# Estimates from a network trained on simulations for known or invented materials

## MoSi₂Se(102) surface (space group P2₁/c, monoclinic)
ML-r2SCAN+rVV10 results
surface energy γ: 1.08 J/m2

## hafnia(110) surface (space group P4₂/mnm, tetragonal)
ML-r²SCAN results
surface energy γ: 1.36 J/m2

## La3ZrSb5 (space group P63/mcm), (10-10) surface
ML-r2SCAN+rVV10 results
surface energy γ: 0.80 J/m2

## Sr₃Ca₂Bi₄ intermetallic (space group P2₁/c, monoclinic), (101̄) slab
ML-r²SCAN results
surface energy γ: 0.55 J/m2

## HfMn₃Pd₁₂ intermetallic (space group Im3̄m, cubic), (211) slab
ML-r²SCAN results
surface energy γ: 1.80 J/m2

## Rb₃AcCrAgF₁₃(010) surface (space group P1, triclinic)
ML-r²SCAN results
surface energy γ: 0.24 J/m2

## Ce2MnGa6 (space group Fm-3m), (110) surface
ML-r²SCAN results
surface energy γ: 1.20 J/m2

## lead titanium technetium oxide (Pb₃Ti₂TcO₉) (space group R3, rhombohedral), (0001) slab
ML-r2SCAN+U results
surface energy γ: 0.69 J/m2